Estimated by a model fitted to DFT

Calculations on a defect pair of Hf-site Cu and Mn in an interstitial position in monoclinic HfO<sub>2</sub> in P2<sub>1</sub>/c with ML-HSE06 yield an E<sub>bind</sub> (positive = bound) for (Cu<sub>Hf</sub>–Mn<sub>i</sub>)[0] formed from Cu<sub>Hf</sub>[2-] + Mn<sub>i</sub>[2+] of 2.94 eV.